Surrogate-model predictions

cubic YNi₂(111) on top of trigonal Sc₂C(0001) by surrogate r2SCAN+rVV10 → work of separation per unit area 2.43 J m⁻²
P6/mmm YCu5(0001) on R-3 NiTiO3(0001) by surrogate r2SCAN+rVV10 (remark: this method failed a lab check: work of separation) → work of separation per unit area 2.39 J m⁻²
hexagonal Nb₃S₄(101̄0) on top of hexagonal Sc₅Ge₃(101̄0) by surrogate r2SCAN+rVV10 → work of separation per unit area 2.42 J m⁻²
hexagonal MoP(101̄0) on top of cubic Nb(110) by surrogate r2SCAN+rVV10 → work of separation per unit area 4.6 J m⁻²
Pm-3m SrZrO3(100) on I4/mmm SnF4(001) by surrogate r2SCAN+rVV10 → work of separation per unit area 0.63 J m⁻²
rhombohedral LaCuO₃(011̄2) on top of trigonal BaSb₂O₆(101̄2) by surrogate r2SCAN+rVV10 (remark: this method failed a lab check: work of separation) → work of separation per unit area 1.48 J m⁻²
La(001) on YTaO4(010) (M′-fergusonite structure) by surrogate r2SCAN+rVV10 (remark: this method failed a lab check: a work of adhesion's change between two substrates) → interface separation energy 1.2 J m⁻²
orthorhombic NiB(010) on top of tetragonal AgAlTe₂(101) by surrogate r2SCAN+rVV10 (remark: this method failed a lab check: work of separation) → work of separation per unit area 1.14 J m⁻²
P4/nmm Ta2Se(001) on Fm-3m Al(111) by surrogate r2SCAN+rVV10 → work of separation per unit area 0.57 J m⁻²
tetragonal MoO₂(101) on top of orthorhombic Ta₅B₆(010) by surrogate r2SCAN+rVV10 → work of separation per unit area 3 J m⁻²
rhombohedral PtCoO₂(011̄2) on top of monoclinic TlAsS₂(001) by surrogate r2SCAN+rVV10 (remark: this method failed a lab check: work of separation) → work of separation per unit area 0.9 J m⁻²
tetragonal Bi₂O₂Te(101) on top of monoclinic As₂Te₃(001) by surrogate r2SCAN+rVV10 → work of separation per unit area 0.32 J m⁻²